Surrogate-model predictions

## P6_3/mmc Zr (10-10)/Fm-3m Cu (111)
ML-r2SCAN+rVV10 results
work of separation W_sep: 3.52 J/m²

## P4/mmm MnPt (001)/Fd-3m ZnCr2O4 (100)
ML-r2SCAN+rVV10 results
remark: this method failed a lab check: work of separation
work of separation W_sep: 2.75 J/m²

## Rh (001)/MnP-structured NiGe (210) interface
ML-r2SCAN+rVV10 results
remark: this method has passed no lab check, and failed one on pairs that react
work of separation W_sep: 3.77 J/m²

## Fm-3m NdSe (100)/P6/mmm YGa2 (11-20)
ML-r2SCAN+rVV10 results
work of separation W_sep: 1.42 J/m²

## Im-3m Fe (100)/P6/mmm SrAg5 (11-21)
ML-r2SCAN+rVV10 results
work of separation W_sep: 2.11 J/m²

## Pb (111)/W-terminated tungsten carbide-structured WC (0001) interface
ML-r2SCAN+rVV10 results
remark: this method has passed no lab check, and failed one on pairs that react
work of separation W_sep: 2.6 J/m²

## P2_1/c HfO2 (10-1)/Fm-3m RbBr (100)
ML-r2SCAN+rVV10 results
work of separation W_sep: 0.42 J/m²

## Fm-3m CaF2 (111)/Fm-3m Li2Te (111)
ML-r2SCAN+rVV10 results
work of separation W_sep: 0.44 J/m²

## P6_3/mmc ZrNi3 (10-10)/Fm-3m Rh (100)
ML-r2SCAN+rVV10 results
work of separation W_sep: 5.09 J/m²

## Cmcm TiSi2 (001)/Fm-3m CaO (100)
ML-r2SCAN+rVV10 results
remark: this method failed a lab check: work of separation
work of separation W_sep: 0.88 J/m²

## Ni (001)/B-type pentoxide-structured Ta2O5 (110) interface
ML-r2SCAN+rVV10 results
remark: this method failed a lab check: a work of adhesion's change between two substrates
work of separation W_sep: 1.47 J/m²

## Pm-3m HoMg (100)/Pm-3m SrHg (110)
ML-r2SCAN+rVV10 results
work of separation W_sep: 1.63 J/m²

## Fm-3m Th (100)/Pm-3m VTc (110)
ML-r2SCAN+rVV10 results
work of separation W_sep: 3.56 J/m²

## P4/nmm SmSF (001)/P-4m2 InGaSb2 (001) [zincblende (100)]
ML-r2SCAN+rVV10 results
work of separation W_sep: 0.44 J/m²

## Pm-3m BaNbO3 (110)/Pmmn Ag3Sn (100)
ML-r2SCAN+rVV10 results
work of separation W_sep: 0.96 J/m²

## P4/mmm MnAl (001)/Fm-3m MgO (100)
ML-r2SCAN+rVV10 results
remark: this method failed a lab check: work of separation
work of separation W_sep: 0.97 J/m²

## P6_3/mmc Nb2AlC (0001)/F-43m GaAs (111)A
ML-r2SCAN+rVV10 results
remark: this method failed a lab check: work of separation
work of separation W_sep: 2.89 J/m²

## Fd-3m LaRh2 (110)/F-43m ZnSe (110)
ML-r2SCAN+rVV10 results
remark: this method failed a lab check: work of separation
work of separation W_sep: 1.71 J/m²

## Cmcm Ta3N5 (110)/P2/c YTaO4 (001)
ML-r2SCAN+rVV10 results
work of separation W_sep: 1.48 J/m²

## P4_2/mnm SnO2 (100)/R-3c TeO3 (01-12)
ML-r2SCAN+rVV10 results
work of separation W_sep: 1.66 J/m²

## R-3m KPrS2 (10-14)/Fm-3m NaBr (110)
ML-r2SCAN+rVV10 results
work of separation W_sep: 0.43 J/m²

## C2/m Nb6C5 (110)/Fm-3m Cu (111)
ML-r2SCAN+rVV10 results
work of separation W_sep: 2.99 J/m²

## P6_3mc MoN (10-10)/Pm-3m HoTl (100)
ML-r2SCAN+rVV10 results
work of separation W_sep: 3.56 J/m²

## Mg (0001)/Co2Si-structured Ni2Si (100) interface
ML-r2SCAN+rVV10 results
remark: this method has passed no lab check, and failed one on pairs that react
work of separation W_sep: 2.48 J/m²